## Sc₄CSeS₂ (P2/m, no. 10)
ML-DFT-r2SCAN results
electron-phonon resistivity at 300 K: 31 uOhm cm

## ScAu4 (I4/m)
ML-PBEsol with spin–orbit coupling results
electron-phonon resistivity at 300 K: 12 uOhm cm

## Ni2WAl (Fm-3m)
ML-DFT-r2SCAN results
electron-phonon resistivity at 300 K: 46 uOhm cm

## PdAgGa₃Al₃Nd₂ (I4̄m2, no. 119)
ML-PBEsol with spin–orbit coupling results
electron-phonon resistivity at 300 K: 22 uOhm cm

## In₂Ca (Imma, no. 74)
ML-DFT-r2SCAN results
electron-phonon resistivity at 300 K: 23 uOhm cm

## YTl (Im-3m)
ML-DFT-r2SCAN results
electron-phonon resistivity at 300 K: 33 uOhm cm

## TaHfC (P3m1, no. 156)
ML-PBEsol with spin–orbit coupling results
electron-phonon resistivity at 300 K: 27 uOhm cm

## Sc12Sb3As2Se5 (Fd-3m)
ML-DFT-r2SCAN results
electron-phonon resistivity at 300 K: 88 uOhm cm

## GaSc (I4₁/a, no. 88)
ML-DFT-r2SCAN results
electron-phonon resistivity at 300 K: 78 uOhm cm

## ThLa3 (P-3m1)
ML-PBEsol with spin–orbit coupling results
electron-phonon resistivity at 300 K: 61 uOhm cm

## Sm₂GeSb (Cmcm, no. 63)
ML-DFT-r2SCAN results
electron-phonon resistivity at 300 K: 49 uOhm cm

## Ir₂Zr₃La (Fmm2, no. 42)
ML-DFT-r2SCAN results
electron-phonon resistivity at 300 K: 108 uOhm cm

## AlMg₆Li (Fm3̄m, no. 225)
ML-DFT-r2SCAN results
electron-phonon resistivity at 300 K: 9 uOhm cm

## FeMnHf₂Si₈ (I4̄m2, no. 119)
ML-DFT-r2SCAN results
electron-phonon resistivity at 300 K: 50 uOhm cm

## Ru₂Fe₃Ta₃ (Pm3̄n, no. 223)
ML-DFT-r2SCAN results
electron-phonon resistivity at 300 K: 52 uOhm cm

## Ga₄Pd₄Ba (I4/m, no. 87)
ML-DFT-r2SCAN results
electron-phonon resistivity at 300 K: 33 uOhm cm